Task: estimate the ML-r2SCAN result for Ga$_3$Zn$_2$Mn$_4$Y$_{15}$ (I4/mcm).
Answer: lowest plasma frequency 1.07 eV

Q: What does ML-r2SCAN give for Y2Pa4Al5 (Fmmm)?
A: The lowest plasma frequency is 1.88 eV.